Properties predicted by machine learning for possibly hypothetical materials (not calculations)

At the ML-r2SCAN+rVV10 and r2SCAN level, the cerium beryllium chromium sulfide Ce₃BeCrS₇ (P6₃) shows a hole Frohlich coupling of 4.0.